crystal; functional; remark; work of separation [J m⁻²]
hexagonal Ti5Si3(10-10)/cubic ZnSe(100) stack; ML-r2SCAN+rVV10; this method failed a lab check; 2.44
monoclinic Ni3Sn4(100)/antiperovskite Na3OCl(100) stack; ML-r2SCAN+rVV10; this method failed a lab check; 1.54
F-43m ZnTe(110) on P4bm Ba2TiSi2O8(100); ML-r2SCAN+rVV10; this method failed a lab check; 0.62
tetragonal GeO2(100)/rhombohedral Sb2Te3(0001) stack; ML-r2SCAN+rVV10; this method failed a lab check; 0.27
orthorhombic YGe3(010)/fluorite-type HgF2(100) stack; ML-r2SCAN+rVV10; this method failed a lab check; 4.77
cubic CdTe(110)/cubic SrZrO3(100) stack; ML-r2SCAN+rVV10; this method failed a lab check; 0.54
bcc Na(110)/orthorhombic Cu3Ge(001) stack, fit 2; ML-r2SCAN+rVV10; this method failed a lab check; 1.28
cubic CaTe(100)/fcc Cu(111) stack, fit 2; ML-r2SCAN+rVV10; this method failed a lab check; 1.21
hexagonal PdTe(10-11)/zinc-blende ZnTe(110) stack; ML-r2SCAN+rVV10; this method failed a lab check; 0.58
tetragonal MoO2(100)/bcc Ta(110) stack; ML-r2SCAN+rVV10; this method failed a lab check; 3.80
cubic Ir3Ge7(100)/kesterite Cu2ZnSnS4(001) stack, fit 2; ML-r2SCAN+rVV10; this method failed a lab check; 1.57
hexagonal C(0001)/tetragonal NbAs(101) stack; ML-r2SCAN+rVV10; this method failed a lab check; 0.42
cubic GaSb(100)/tetragonal Zr3GeO8(101) stack; ML-r2SCAN+rVV10; this method failed a lab check; 1.06
tetragonal Cu2CdSiTe4(001)/cubic BAs(110) stack; ML-r2SCAN+rVV10; this method failed a lab check; 0.49
I4/mcm Ta2Ni(211) on Pm-3m LaPd3(100); ML-r2SCAN+rVV10; this method failed a lab check; 4.52
cubic SrTl(110)/orthorhombic BaCO3(101) stack; ML-r2SCAN+rVV10; this method failed a lab check; 0.64
tetragonal Hg2GeSe4(001)/trigonal BaMg2P2(10-11) stack; ML-r2SCAN+rVV10; this method failed a lab check; 0.71
bcc Na(111)/orthorhombic AlTaO4(010) stack; ML-r2SCAN+rVV10; this method failed a lab check; 0.91
chalcopyrite-type CuPN2(100)/hexagonal BaAg5(10-10) stack; ML-r2SCAN+rVV10; this method failed a lab check; 2.06
pyroxene-type BiGaO3(010)/trigonal ZrS2(0001) stack; ML-r2SCAN+rVV10; this method failed a lab check; 0.24
orthorhombic Mg2SiO4(100)/cubic BaSnO3(100) stack; ML-r2SCAN+rVV10; this method failed a lab check; 2.04
monoclinic ZrSe3(001)/cubic BP(100) stack; ML-r2SCAN+rVV10; this method failed a lab check; 0.74
cubic FeCo(110)/fcc Hf(110) stack; ML-r2SCAN+rVV10; this method failed a lab check; 4.09
tetragonal LaOF(100)/bcc W(110) stack; ML-r2SCAN+rVV10; this method failed a lab check; 1.46
orthorhombic TiSi(001)/ferroelectric orthorhombic HfO2(110) stack; ML-r2SCAN+rVV10; this method failed a lab check; 1.86
pyrite-type PdSb2(111)/cubic CsPbF3(100) stack; ML-r2SCAN+rVV10; this method failed a lab check; 0.53
bcc V(110)/orthorhombic Ba2ZnAs2(110) stack; ML-r2SCAN+rVV10; this method failed a lab check; 1.47
PbFCl-type NdOCl(001)/cubic CsPbCl3(100) stack; ML-r2SCAN+rVV10; this method failed a lab check; 0.38
P63/mmc Na3As(0001) on R-3m PtCoO2(0001); ML-r2SCAN+rVV10; this method failed a lab check; 2.57
tetragonal Sn(110)/orthorhombic YBO3(100) stack; ML-r2SCAN+rVV10; this method failed a lab check; 0.80
I41/amd Mo2N(101) on P63/mcm Ti5Si3(0001); ML-r2SCAN+rVV10; this method failed a lab check; 5.35
cubic TaN(100)/WC-type ZrTe(10-10) stack; ML-r2SCAN+rVV10; this method failed a lab check; 1.09